DyKS₂ (P6₃/mmc) by ML-HSE06 (remark: 4f levels left out) → predicted E_gap 3.3 eV
NbTa₂As₂PO₁₂ (Pna2₁) by ML-HSE06 → predicted E_gap 3.9 eV
S14H9Br2N (P-1) by ML-HSE06 → predicted E_gap 3.2 eV
C₂₀H₁₈Br₄Cl₂I₂N₂O₂ (P1̄) by ML-HSE06 → predicted E_gap 3.8 eV
ThCaRb₂O₄ (P2/m) by ML-HSE06 → predicted E_gap 4.6 eV
BiAg₂CuRb₂S₆ (Cm) by ML-HSE06+D3 → predicted E_gap 0.8 eV
In₂MgS₄ (Fd3̄m) by ML-G0W0 with spin-orbit coupling → predicted E_gap 3.1 eV
BYO₃ (P3m1) by ML-HSE06 → predicted E_gap 6.6 eV
Bi₂Na₃O₆ (C2) by ML-HSE06 → predicted E_gap 1.4 eV
Bi₂AlLiRb₂ (Ibam) by ML-HSE06 → predicted E_gap 1.2 eV
Y2FeScO6 (R32) by ML-HSE06 → predicted E_gap 3.9 eV
C₂₀H₁₂CuN₂O₄ (P4̄m2) by ML-HSE06 → predicted E_gap 3.2 eV
PdCa₂Sb₂ (C2/m) by ML-HSE06 → predicted E_gap 0.0 eV
NiK₂Br₄ (Cmmm) by ML-HSE06 → predicted E_gap 3.7 eV
RuAlSc₂O₆ (Imma) by ML-HSE06 → predicted E_gap 1.9 eV
La₈CaS₁₂ (Cc) by ML-HSE06 → predicted E_gap 0.1 eV
KNiMoO4F (C2/c) by ML-HSE06 → predicted E_gap 4.6 eV
Ba2Ga3Si4 (C2/m) by ML-HSE06 → predicted E_gap 0.0 eV
Li6CdSe4 (P-42m) by ML-HSE06 → predicted E_gap 3.2 eV
C₁₂H₁₁BrN₂O (P1̄) by ML-G0W0 with spin-orbit coupling → predicted E_gap 4.9 eV
LaBiO3 (P42/m) by ML-HSE06 → predicted E_gap 3.5 eV
Mn₅(SeO₃)₂(SeO₄)(OH)₄·2H₂O (P2₁/m) by ML-HSE06 → predicted E_gap 4.2 eV
BeMgH₄ (I4₁/a) by ML-HSE06 → predicted E_gap 4.9 eV
Al₂TiO₅ (Cmcm) by ML-HSE06 → predicted E_gap 4.7 eV
SnPbLi₂Cl₆ (R3) by ML-HSE06 → predicted E_gap 4.5 eV
C₁₅H₁₁NO (C2/m) by ML-HSE06 → predicted E_gap 3.4 eV
RbBr (Cmcm) by ML-GW (G0W0@r²SCAN) → predicted E_gap 7.1 eV
Ca₂K₂O₃ (C2/m) by ML-HSE06 → predicted E_gap 3.6 eV
Pb₄Cu₃Ba₉O₁₆ (C2/m) by ML-HSE06 → predicted E_gap 2.2 eV
Au₃Pt (Pmmn) by ML-HSE06 → predicted E_gap 0.0 eV
ordered In₀.₂₅Ga₀.₇₅Te (P2₁/c) by ML-DD-r²SCANH with spin-orbit coupling → predicted E_gap 1.6 eV
Ga₃LiRb₂F₁₂ (Fmmm) by ML-HSE06 → predicted E_gap 7.9 eV